Surrogate-model predictions

compound & symmetry & case & method & energy released by the reaction Ba_W(-3) + Cl_Se(0) → Ba_W–Cl_Se(-3) [eV] \\
\hline
2H-WSe2 & P63/mmc & nearest-neighbour pair of substitutional Cl on the Se site and the Ba_W substitutional defect & estimated HSE06 & 1.63 \\